Machine-learning estimates, not calculations

α-Al2O3, F at a site normally held by O in the first coordination shell of the O interstitial
functional: estimated HSE06
remark: shallow levels aren't counted
depth of the +1/-1 level below the CBM: 4.78 eV

InGaZnO4 (P2/m), vacant Ga site directly beside the Ca_In substitutional defect, an ordered alloy
functional: ML-estimated HSE06
remark: shallow levels aren't counted
-1/-3 level below the conduction band minimum: 0.95 eV

2H-WSe2 (P63/mmc), Mo atom occupying a W site next to Si at a W site
functional: ML-HSE06
remark: shallow levels aren't counted
0/-1 transition level relative to the CBM (downward): 1.03 eV

α-quartz SiO2, C_Si-Li_i complex
functional: ML-HSE06
remark: shallow levels aren't counted
+1/0 transition level relative to the CBM (downward): 2.01 eV

hexagonal La2O3 (P-3m1), Ga_La-K_i complex
functional: ML-HSE06
remark: shallow levels aren't counted
transition level below conduction band (+2/+1): 4.89 eV

monoclinic HfO2, W-on-Hf substitution next to As on the Hf sublattice
functional: ML-HSE06
remark: shallow levels aren't counted
-1/-3 level below the conduction band minimum: 0.98 eV

hexagonal GaN, As on Ga's site next to Fe on Ga's site
functional: ML-predicted HSE06
remark: shallow levels aren't counted
CBM-referenced depth of ε(+1/0): 0.34 eV

silicon, Ag substituting for Si in the first coordination shell of an interstitial Fe atom
functional: estimated HSE06
remark: shallow levels aren't counted
energy of the +1/0 transition below the conduction band bottom: 0.61 eV

m-ZrO2, Ni_i defect with the Ga-on-Zr substitution as its nearest neighbour
functional: ML-HSE06
remark: shallow levels aren't counted
ε(-2/-3) measured down from the conduction band edge: 0.02 eV